# Values estimated by a neural network for materials that may not exist (not simulated directly)

[ML-r2SCAN with HSE06's shift] amorphous SiO2–Ga2O3–La2O3–GeO2 (52.3 mol% SiO2, 20.1 mol% Ga2O3, 14.1 mol% La2O3, 13.4 mol% GeO2) (remark: a learned potential made the glass; this method failed a lab check): estimated Tauc bandgap Eg = 5.55 eV
[ML-r2SCAN0] tetragonal Ca2IrH5 in I4mm: static k value = 11.9
[ML-r²SCAN] Ti4Zn7O15 in R-3, neutral O vacancy, O-rich: formation energy E_f = 4.61 eV
[ML-r²SCAN] monoclinic Sr2Ca3Ge2N6 in C2/c: estimated band gap = 2.42 eV